formula; space group; case; functional; remark; result
Sn4PbO10; P42/mnm, #136; -; ML-DFT-r2SCAN; -; αV/3 at 300 K 3.7 ×10⁻⁶ K⁻¹
amorphous HfO2 with an Al3Sb metal gate; -; -; ML-DFT-r2SCAN; a learned potential made the glass; W_sep (unrelaxed) 1.81 J/m^2
76.6SiO2–17MgO–6.4La2O3 glass (mol%); -; -; an ML model of a learned potential; -; mass density ρm 2.85 g/cc
ordered AlInTe0.4Se0.6S2; P-1, #2; -; ML-DFT-HSE06; -; ion-clamped dielectric constant 5.63
Ag2SrSiS4; I222, #23; -; ML-DFT-r2SCAN; -; ion-clamped dielectric constant 5.76
Ba3In3AgAu3; I-4m2; -; ML-r²SCAN+rVV10; -; intraband plasma frequency 3.18 eV
Y3Ga5O12; Ia-3d; interstitial S; an ML model of the study of a defect (r²SCAN, against HSE06's band edges, with one trapped carrier's self-interaction removed); further charges may be stable; ΔEf of the defect at midgap under optimal growth conditions for its formation 5.07 eV
PaCu2Se4; P-42m, #111; -; ML-r²SCAN+rVV10; -; intraband plasma frequency 2.22 eV
AmCaBa3S6; R-3c, #167; -; ML-r²SCAN+rVV10; -; formation energy per atom -2.28 eV atom⁻¹
ThO2(111) with a CuPd(110) overlayer; -; -; ML-r²SCAN+rVV10; this method failed a lab check; interfacial work of separation 1.25 J/m^2
tetragonal FePd(101)/monoclinic SrNb2O6(101) interface; -; -; ML-r²SCAN+rVV10 with HSE06 band edges; this method failed a lab check; electron injection barrier 0.51 eV
P-3m1 HfTe2(0001) on F-43m ZnTe(100); -; -; ML-r²SCAN+rVV10 with HSE06 band edges; this method failed a lab check; electron injection barrier 2.14 eV
Ba2MgB3C3O9N3; R3; -; ML-DFT-HSE06; -; estimated electronic band gap 6.01 eV
Si0.69La0.22Ti0.09O0.945N0.63 glass; -; -; ML-DFT-r2SCAN; a learned potential made the glass; E_form -2.33 eV atom⁻¹
66.7SiO2–20.3CaO–7.9Y2O3–5.1B2O3 glass (mol%); -; -; ML-DFT-r2SCAN; a learned potential made the glass; static k value 7.26
amorphous Ti55Ge26H19 oxide; -; -; ML-r²SCAN+rVV10; a learned potential made the glass; elastic modulus 87 GPa